Estimated by a model fitted to DFT

When Pm-3m HfRu(110) on Fm-3m CaSe(100) is calculated with ML-predicted r2SCAN+rVV10 (remark: this method failed a lab check: work of separation), the W_sep is 1.2 J m⁻². We ran ML-predicted r2SCAN+rVV10 on cubic TiIr3 (111)/tetragonal MgF2 (101) (remark: this method failed a lab check: work of separation) and found that its W_sep is 1.1 J m⁻².